ML estimates for materials that may not exist (not first-principles results).

Calculations on BaMnAl2Pb3S8 (I-4, no. 82) with ML-r2SCAN+rVV10 yield a predicted V(dE_g/dV) of 1.8 eV. Calculations on AgS2F9 (P-1, no. 2) with ML-r²SCAN yield a predicted V(dE_g/dV) of 0.5 eV. With ML-r2SCAN+rVV10, we obtain for CaPS3 (C2/m) a predicted V(dE_g/dV) of 1.0 eV. With ML-r²SCAN, we obtain for LaSeS (P-1, no. 2) a predicted V(dE_g/dV) of 4.1 eV. With ML-r²SCAN, we obtain for K3VSe4 (P212121, no. 19) a predicted V(dE_g/dV) of 0.5 eV. With ML-r2SCAN+rVV10, we obtain for TlNdAg2S3 (Pnma, no. 62) (remark: 4f levels left out) a predicted V(dE_g/dV) of 0.9 eV. Calculations on Er3Cr(TaO4)4 (Pm, no. 6) with ML-r2SCAN+U (remark: 4f levels left out) yield a predicted V(dE_g/dV) of 0.9 eV.